Predictions of a model fitted to DFT

When the manganese indium cobalt silicide Mn₂In₂Co₃Si₃ [P3̄m1] is calculated with ML-DFT-r2SCAN, the absolute DOS spin polarization at EF is 1.1 %.